Crystal; Theory; Remark; Density ρ [g/cm3]
amorphous SiHfAlTaOx (Si:Hf:Al:Ta = 33:28:23:16); ML-r2SCAN+rVV10; a learned potential made the glass; 5.35
amorphous tellurium silicon titanium oxide (Si/(Te+Si+Ti) = 0.42, Ti/(Te+Si+Ti) = 0.09); ML-r2SCAN+rVV10; a learned potential made the glass; 4.16
amorphous Hf-Si-O-N (cation ratio Hf:Si = 93:7, N/(N+O) = 0.06); ML-r2SCAN+rVV10; a learned potential made the glass; 9.13
amorphous In47Zn34Ga19 oxide; ML-r2SCAN+rVV10; a learned potential made the glass; 6.21